1. RuCoRh2 (100) surface (space group I4/mmm, tetragonal): ML-DFT (r2SCAN) E_ads(H) from r2SCAN -0.65 eV
2. Rh(Co) alloy at 600 K: ML-DFT (r2SCAN) grain-boundary segregation free energy ΔG_seg -0.18 eV
3. CoSc2 (space group P-3m1, trigonal): ML-r2SCAN, quasi-harmonic to first order r²SCAN orientation-averaged coefficient of linear thermal expansion at room temperature 11.0 ppm/K
4. Al8GaN9 (space group I-4, tetragonal): ML-DFT (r2SCAN) bulk modulus K 211 GPa
5. RhTi2Si2 (space group Pmm2, orthorhombic): ML-DFT (r2SCAN) estimated energy gap 0.00 eV
6. PdZn7Sr8S16 (space group P2/m, monoclinic): ML-r2SCAN and r2SCAN+rVV10 static dielectric constant ε0 12.6
7. cubic In2O3 (110)/chalcopyrite-type CuPN2 (101) heterojunction: ML-r2SCAN+rVV10 with HSE06 band edges band offset VBM(film) − VBM(substrate) -1.47 eV
8. BiHg2AgNi2Sr2O10 (001) surface (space group P1, triclinic), from the bulk band edges: ML-hybrid DFT (HSE06) ionization potential (IP) 5.65 eV
9. Cd (0001) on Sr-terminated SrHfO3 (101) (orthorhombic perovskite structure): ML-r2SCAN+rVV10 with HSE06 band edges Schottky barrier height for electrons 2.71 eV
10. Ca(111) on MgF2(101) (rutile structure): ML-r2SCAN+rVV10 with HSE06 band edges Schottky barrier height for electrons 1.70 eV
11. RhNi7Cu8Co8Ga8 (space group F-43m, cubic): ML-DFT (r2SCAN) estimated energy gap 0.00 eV
12. MgRh2(PO4)2(OH)2 (space group I41/amd): ML-r2SCAN+U hole mass 3.4 m_0
13. GdSi3 (space group R-3m): ML-DFT (r2SCAN) bulk modulus K 87 GPa
14. Rh (100) contact to 1L MoSSe (S side down): ML-r2SCAN+rVV10 work of adhesion W_adh for rigid separation 1.87 J/m^2
15. Hg0.0625Zn0.9375S0.4375Se0.5625/In0.4375Al0.4375Ga0.125P heterostructure, strained to In0.8125Ga0.1875P (001): ML-HSE06 + SOC (remark: this method failed a lab check) band offset VBM(first layer) − VBM(second layer) -0.28 eV
16. Ni2Fe (112) surface (space group I4/mcm, tetragonal): ML-DFT-PBEsol work function φ 4.67 eV
17. Fe (110) on LaScO3 (001) (orthorhombic perovskite structure): ML-r2SCAN+rVV10 with HSE06 band edges Schottky barrier height for electrons 1.89 eV
18. SbAsOSeS (space group P21, monoclinic), 300 K: ML-DFT (r2SCAN) lattice thermal conductivity κ_pure of isotopically pure material 1.21 W/m-K
19. La2O3 (20-1) surface (space group C2/m, monoclinic), from the bulk band edges: ML-hybrid DFT (HSE06) ionization potential (IP) 6.38 eV
20. WN2 (space group Fd-3m, cubic), P replacing N (PN): ML-r2SCAN with HSE06 band edges (remark: further charges may be stable) transition level ε(+/0) measured from the VBM 0.81 eV
21. NpNa5O6 (100) surface (space group C2/m, monoclinic): ML-r2SCAN+rVV10 ionization potential (IP) 4.32 eV
22. IrTa2Ge3 (10-10) surface (space group P63/mmc, hexagonal): ML-DFT (r2SCAN) work function φ 4.50 eV
23. Al0.52Si0.4Sc0.08O1.113N0.391 glass: ML-DFT (r2SCAN) (remark: a learned potential made the glass) ΔE_form -2.54 eV per atom
24. PtOs7Si8 (space group R3, rhombohedral): ML-r2SCAN, quasi-harmonic to first order r²SCAN orientation-averaged coefficient of linear thermal expansion at room temperature 4.0 ppm/K
25. KxNa1−xTaO3 (x = 0.5)/BaxSr1−xTiO3 (x = 0.5) heterostructure, strained to SrTiO3 (001): an ML model of a dielectric-dependent hybrid + SOC (remark: this method failed a lab check) band offset VBM(first layer) − VBM(second layer) -0.55 eV
26. BiSc3F6 (space group Cmcm): ML-r2SCAN+rVV10 formation energy per atom -3.42 eV per atom
27. V4LuO10 (space group Pmm2, orthorhombic), paired Lu-on-V and V-on-Lu antisites, charge: 0: ML-r2SCAN+U close anti-site pair energy 1.46 eV
28. SnMgN2 (space group I-42d, tetragonal), Sn antisite on the N site (SnN): ML-hybrid DFT (HSE06) (remark: further charges may be stable) acceptor ionization energy (0/−) 2.22 eV
29. (Al2O3)0.481(SrO)0.473(La2O3)0.046 glass: ML-DFT (r2SCAN) (remark: a learned potential made the glass) estimated band gap (tail states included) 3.89 eV
30. FeWO3 (space group Pnma, orthorhombic), paired W-on-Fe and Fe-on-W antisites, charge: 0: ML-r2SCAN+U close anti-site pair energy 1.80 eV
31. La8Si10Pd4O15 (space group Pmmm): ML-DFT (r2SCAN) bulk modulus K 124 GPa
32. Cd4MgO5 (10-17) surface (space group R-3m, rhombohedral): ML-DFT (r2SCAN) ionization potential (IP) 5.16 eV